hexagonal Au1 Hf1 In1 (#186), (21-30) slab | ML-RPBE | RPBE ΔE_ads(*O) -2.36 eV